# ML estimates (not simulated directly)

When a neutral Ge vacancy in Co2Ge [Pnma] (Ge-rich) is calculated with ML-r²SCAN, the unrelaxed formation energy is 2.18 eV.